Values estimated by a neural network for real and hypothetical materials (not simulated directly):

formula  symmetry  case  functional  remark  result
glassy In₃₂.₄Y₇.₆O₆₀  -  -  ML-r2SCAN meta-GGA  a learned potential made the glass  static dielectric constant ε_0 16.6
CoFeO(TiO₃)  No. 62  -  ML-r2SCAN+U  -  K_0 174 GPa
MoNi₃/AlGaAs₂ (110) metal-semiconductor junction  -  -  ML-r2SCAN meta-GGA  -  specific interfacial energy 0.94 J m⁻²
Zn₂InNbN₄  No. 14  neutral missing N atom (VN), N-rich conditions  ML-r2SCAN meta-GGA  -  formation energy 2.25 eV
SrHf0.5Ti0.5O3/Y0.5Bi0.5GaO3 on LSAT(001)  -  -  an ML model of a dielectric-dependent hybrid with spin–orbit coupling  this method failed a lab check  conduction band lineup (Y₀.₅Bi₀.₅GaO₃ measured from SrHf₀.₅Ti₀.₅O₃) 0.58 eV
Im-3m Li(100) on I-42m Zr3GeO8(001)  -  -  ML-r2SCAN+rVV10  this method failed a lab check  interfacial work of separation 1.95 J m⁻²
C4H5BTl2O7  P212121  -  ML-r2SCAN+rVV10  -  effective mass of holes 4.7 m_e
glassy Si₂₂Ca₉.₅B₆.₆Y₃.₃O₃₈.₆N₁₉.₉  -  -  ML-r2SCAN+rVV10  a learned potential made the glass  density 2.90 g/cm³